Neither calculated nor measured, every value below is a machine-learned model's estimate of what the named method would find. Some random noise has been added.

Property: binding energy of the complex (positive if bound) for neutral pair from neutral constituents; system: Si-site Sb paired with Ge-site Br in zinc-blende Si₀.₅Ge₀.₅ (an ordered alloy); ML-hybrid DFT (HSE06) value: 1.6 eV.
According to ML-hybrid DFT (HSE06), the binding energy E_b for neutral pair from neutral constituents (positive = bound) for substitutional Na on the Sr site next to substitutional Cu on the Ti site (NaSr–CuTi) in tetragonal STO equals -0.2 eV.
As for the Ta-O pair (Ta<sub>Si</sub>–O<sub>Si</sub>) in Si-I, the pair binding energy for neutral pair from neutral constituents (> 0 is attractive) with ML-hybrid DFT (HSE06) comes out at 2.7 eV.
For the Ni_Ti-C_i complex in rutile TiO2 (#136), the ML-hybrid DFT (HSE06) pairing energy (neutral defects, > 0 is attractive) is 2.31 eV.
For reference, the ML-hybrid DFT (HSE06) binding energy (positive if they attract) (between neutral defects) for Bi on Se's site next to Mo on W's site in 2H-WSe2 (P63/mmc) is 1.05 eV.
With the ML-DFT (r2SCAN) functional, the dopant segregation energy for tin on a host lattice site in the interfacial region of Ni3Ge (Cu3Au type)/Si (111) (remark: an idealized interface) works out to -0.5 eV.
This section concerns an interface holding 2.1e14 atoms/cm² of chlorine between CuZn (110) and rock salt-type ZrN (001) (remark: this method has passed no lab check, and failed one on pairs that react), whose relaxed work of adhesion in ML-r2SCAN+rVV10 is 0.8 J/m^2.
System: In replacing Al paired with vanadium replacing Al in θ-Al2O3; functional: ML-hybrid DFT (HSE06); binding energy (positive if they attract) (between neutral defects): 0.93 eV.
